Machine-learning estimates for possibly hypothetical materials

[ML-DFT (r2SCAN)] Rb5GeP3 (Pnma), Rb and Ge on each other's sites, charge: 0: E_f (close antisite pair) = 2.47 eV
[ML-DFT (r2SCAN)] YAg3OAtCl3 (No. 2): bulk modulus B_0 = 31.3 GPa